A fitted model's guesses for possibly hypothetical materials:

ML-r2SCAN gives Si₀.₈₅La₀.₁₅O₁.₁₉₄N₀.₄₈₈ glass (remark: a learned potential made the glass) a predicted gap with tail states of 3.41 eV.

ML-r2SCAN+rVV10 with HSE06 band edges predicts that AlN(0001)B contacted by ZrSiSe(001), lattice match 4 (remark: this method failed a lab check) has a Schottky barrier to the conduction band of 3.88 eV.